At the ML-r2SCAN meta-GGA level, BeAsF7 (Imma) shows an estimated logarithmic volume derivative of the minimum direct bandgap of 0.4 eV.
At the ML-r2SCAN meta-GGA level, CaTi2O6 (P-31m) shows a vibrational Helmholtz free energy at 1000 K of -209 meV/atom.
According to ML-HSE06 hybrid DFT, SrV2O6 (C2/c) has a normal-incidence reflectivity from ε_∞ of 0.07.
According to ML-r2SCAN meta-GGA, La2Ga3 (Cmcm) has a ρ_0 × λ of 33 ×10⁻¹⁶ Ω m².